Estimates for ideal, clean interfaces

Task: estimate the ML-r2SCAN+rVV10 result for hexagonal Be(0001)/hexagonal Sc5Si3(0001).
Answer: work of separation 2.47 J/m²

Task: estimate the ML-r2SCAN+rVV10 result for cubic ThN(111)/cubic Na2Se(110) (remark: this method failed a lab check: work of separation).
Answer: work of separation 0.86 J/m²

Q: What does ML-r2SCAN+rVV10 give for α-Ti3AlC2(0001)/fcc Pd(111)?
A: The work of separation is 5.57 J/m².

Task: estimate the ML-r2SCAN+rVV10 result for β-YSF(0001)/orthorhombic Ag2O3(110).
Answer: work of separation 1.47 J/m²